Values estimated by a neural network for materials that may not exist (not simulated directly)

an ML model of a dielectric-dependent hybrid + SOC run on KTaO3/Ba0.5Sr0.5TiO3 on GdScO3(001) (remark: this method failed a lab check) finished: valence band offset of KTaO3 with respect to Ba0.5Sr0.5TiO3 = -0.42 eV